Crystal; Symmetry; Case; Functional; Result
Rb3Li2Os3AuS12; P1; -; ML-r2SCAN shifted to the HSE06 gap; RI at 589 nm 2.81
Sr8CaScF8; P-4m2; -; ML-r²SCAN; volume-specific absorption cross-section σ_abs/V of a small sphere in H₂O (400–700 nm) 38.8 μm²/μm³
CsCdInS3; P3m1; -; ML-r²SCAN; electron–LO-phonon coupling constant αe 1.24
Y2Co6Si3; P-62m; -; ML-r²SCAN; current spin polarization 44 %
NiAu2AlO6; C2/c; -; ML-r2SCAN+U shifted to the HSE06 gap; estimated absorption edge offset above Eg 0.118 eV
Ca4ZnP3; Pmm2; -; ML-r²SCAN; transverse sound velocity 3.59 km/s
Y5Ag2Cu2; Cmce; -; ML-r²SCAN; ρ_calc 5.99 g/cm3
MgHg2S3; Imm2; substitutional Ag on the Hg site; ML-r2SCAN+rVV10, against HSE06's band edges; depth of the defect's deepest level from the nearer band edge 0.49 eV